Note: every value here is a machine-learned estimate of the named method's result; none was calculated or measured. Some random noise has been added.

Turning to a nearest-neighbor Al<sub>Ge</sub>–Bi<sub>Si</sub> pair in zinc-blende Si<sub>0.5</sub>Ge<sub>0.5</sub> (an ordered alloy), the ML-estimated hybrid DFT (HSE06) binding energy of the complex (neutral defects, energy cost of separating the pair) amounts to 1.8 eV.
Note that the ML-estimated hybrid DFT (HSE06) association energy (neutral defects, energy cost of separating the pair) for the Ca–C complex (Ca(Si)–C(i)) in zinc blende Si0.5Ge0.5 (chemically ordered alloy) is about 2.05 eV.
Based on ML-estimated hybrid DFT (HSE06), the total cluster binding energy for a vacancy with two Al and one Mg on neighbouring lattice sites in diamond-cubic Ge (Fd-3m) (remark: all defects neutral) is estimated at about 2.1 eV.
Based on ML-estimated hybrid DFT (HSE06), the interstitial trapping energy (energy before capture minus energy after, neutral charge states throughout) for a dopant-vacancy complex of composition InV in diamond cubic Si after capturing one Au atom in an interstitial position is estimated at 4.7 eV.
For reference, the ML-estimated hybrid DFT (HSE06) association energy (neutral pair from neutral constituents, energy released on pairing) for the Fe_Si–Cd_Si complex in silicon is about 0.28 eV.
Result for the defect in Ge (germanium) made by adding an extra Ti atom between lattice sites to the vacancy-dopant cluster Te2V, ML-estimated hybrid DFT (HSE06) level, incremental binding energy (separate cluster and interstitial minus the combined complex, all neutral): about 2.1 eV.
Entry for Ba on Si's site next to Ca on Ge's site in zinc-blende SiGe (F-43m, an ordered alloy): ML-estimated hybrid DFT (HSE06) binding energy Eb (positive = bound) for neutral pair from neutral constituents = 2.6 eV.
Method: ML-estimated hybrid DFT (HSE06); property: binding energy (positive if they attract) (between neutral defects); structure: Sc on Ge's site next to interstitial Mn in zinc-blende SiGe (F-43m, an ordered alloy); value: about 1.5 eV.
Applied to the vacancy-centred Se2N2V cluster in Ge (germanium), ML-estimated hybrid DFT (HSE06) gives the total binding energy (fully separated minus clustered, neutral charge states throughout) as 7.9 eV.
For a substitutional Y dopant paired with a substitutional Bi dopant (YSi–BiSi) in diamond cubic Si (Fd3̄m, cubic), ML-estimated hybrid DFT (HSE06) gives the pairing energy (positive means attraction) for neutral defects as 2.3 eV.
For reference, the ML-estimated hybrid DFT (HSE06) trapping energy (energy released when the neutral cluster binds one more neutral interstitial) for α-Ge containing interstitial S attached to a vacancy with four Se on neighbouring lattice sites is 1.2 eV.
This section concerns a defect pair of germanium-site magnesium and silicon-site carbon in zincblende SiGe (atomically ordered alloy), whose binding energy (neutral defects, energy cost of separating the pair) in ML-estimated hybrid DFT (HSE06) is 1.09 eV.
